Y4Pt2Ga5 [P2/m] by ML-r2SCAN -> ω_p 4.1 eV
monoclinic Ir6Fe2BeLaCa5 [No. 11] by ML-r2SCAN -> ω_p 2.1 eV
NdRe2 [P63/mmc] by ML-r2SCAN -> ω_p 3.8 eV
cubic Co6Pa2B [No. 225] by ML-r2SCAN -> ω_p 2.9 eV